Estimated by a model fitted to DFT

tetragonal CuAl2(110) covered by monoclinic TiO(20-1)
functional: estimated r2SCAN+rVV10
W_sep: 1.97 J/m²

film of V(110) on CaMoO4(112)
functional: estimated r2SCAN+rVV10
remark: this method failed a lab check: a work of adhesion's change between two substrates
W_sep: 2.24 J/m²

cubic SrPd2(100) covered by cubic AuZn(110)
functional: estimated r2SCAN+rVV10
W_sep: 2.56 J/m²

cubic Rb2S(111) covered by orthorhombic Na2PtO2(011)
functional: estimated r2SCAN+rVV10
W_sep: 0.5 J/m²

body-centered cubic K(100) covered by cubic LaRu2(110)
functional: estimated r2SCAN+rVV10
W_sep: 0.83 J/m²

hexagonal ZnO(11-20) covered by cubic LiBr(110)
functional: estimated r2SCAN+rVV10
W_sep: 0.57 J/m²

film of W(110) on YSi(111)
functional: estimated r2SCAN+rVV10
remark: this method has passed no lab check, and failed one on pairs that react
W_sep: 3.31 J/m²

distorted antiperovskite Ca3AsN(110) covered by orthorhombic PtSi(011)
functional: estimated r2SCAN+rVV10
remark: this method failed a lab check: work of separation
W_sep: 1.49 J/m²

tetragonal WO3(001) covered by orthorhombic Ir2Si(001)
functional: estimated r2SCAN+rVV10
remark: this method failed a lab check: work of separation
W_sep: 0.94 J/m²

Pm-3m LuPd(100) on I41/a CaWO4(001)
functional: estimated r2SCAN+rVV10
remark: this method failed a lab check: work of separation
W_sep: 1.66 J/m²

rhombohedral RbDyS2(0001) covered by orthorhombic AlGaN2(010) [wurtzite (10-10)]
functional: estimated r2SCAN+rVV10
W_sep: 0.32 J/m²

film of Mg(0001) on HfSiO4(101)
functional: estimated r2SCAN+rVV10
remark: this method failed a lab check: a work of adhesion's change between two substrates
W_sep: 1.31 J/m²